melt-quenched amorphous Al2O3–SiO2–Ta2O5 (46.2 mol% Al2O3, 46.2 mol% SiO2, 7.7 mol% Ta2O5)
functional: an ML model of a learned potential
density ρ: 3.25 g/cm³

amorphous Si90Mg10 oxide
functional: an ML model of a learned potential
density ρ: 2.23 g/cm³

amorphous Si17Ge8Se75
functional: an ML model of a learned potential
density ρ: 3.46 g/cm³

amorphous Al65Si35 oxynitride with 33% N
functional: an ML model of a learned potential
density ρ: 2.87 g/cm³